| Formula | Space group | Theory | Sunlight absorbed by an opaque piece [%] |
|---|---|---|---|
| Al₆NiGe₂ | P-62m, no. 189 | ML-r2SCAN | 31.9 |
| Ta2Ga | Cmcm | ML-r2SCAN | 42.4 |
| AuY₂O | Cmcm, no. 63 | ML-r2SCAN | 44.1 |
| ScZn2Pt2 | P-3m1 | ML-r2SCAN | 39.8 |
| CuGa₅Ti₄ | P4/m, no. 83 | ML-r2SCAN | 45.0 |
| Mg₃Al₃Co₃Si₃Au₂ | Pmmm, no. 47 | ML-r2SCAN | 45.3 |
| ZnPdScGe₂ | I-4m2, no. 119 | ML-r2SCAN | 45.0 |
| Pt₃Pr₂Si₅ | Ibam, no. 72 | ML-r2SCAN | 46.2 |
| Sr5Sn4Be | P4/mmm | ML-r2SCAN | 40.3 |
| Fe5CuNi7Pd2 | P-3m1 | ML-r2SCAN | 32.5 |
| RhCa₄Mg₃ | I4/mmm, no. 139 | ML-r2SCAN | 31.1 |
| Zn₄CrNb | F-43m, no. 216 | ML-r2SCAN | 44.6 |
| ScNiRu2C | P4/mmm | ML-r2SCAN | 47.5 |
| V₈Nb₉Ta₁₆Zr₃ | R3m, no. 160 | ML-r2SCAN | 35.7 |
| Mg₆LaGe₂ | P4/mmm, no. 123 | ML-r2SCAN | 32.7 |
| AuPdBa₂Si₂ | P-6m2, no. 187 | ML-r2SCAN+rVV10 | 45.9 |